ML-r2SCAN meta-GGA gives Zr5Co2Ge3Mo2Ir2 (space group P3m1) a Fermi-level spin polarization magnitude of 1.6 %. ML-r²SCAN+rVV10 gives a-Ag59Se41 (remark: a learned potential made the glass) a mean nearest-neighbour bond distance of 2.723 Å. ML-r2SCAN meta-GGA gives Ca6Zr2V3In15Ag4 (space group R-3m) a ρλ along the worst axis of 83 ×10⁻¹⁶ Ω m². ML-r2SCAN meta-GGA predicts that La4Ni3Pd7Ru2 (space group P63/mmc) has a current spin polarisation P of 5 %. ML-r2SCAN meta-GGA gives CaAu3 (space group Pmmn, No. 59) a width of the hyperbolic region of 0.000 eV. ML-r²SCAN+rVV10 gives a-Si45B55 (2.179 g/cm3) (remark: a learned potential made the glass) a mean nearest-neighbour bond distance of 2.018 Å. ML-r2SCAN meta-GGA predicts that La2YMn6Si6 (space group P-62m, No. 189) has a width of the magnon spectrum of 230 meV. ML-HSE06+SOC gives the junction between In0.625Al0.1875Ga0.1875Sb and InAlSb (50% In) on a (001) GaSb substrate a predicted bandgap of In0.625Al0.1875Ga0.1875Sb of 0.515 eV.